Machine-learning estimates, not calculations

Crystal; System; Method; Migration barrier [eV]
ZnTe; V_Zn-mediated Lu_Zn diffusion, 1- charge state; estimated hybrid DFT (HSE06); 1.5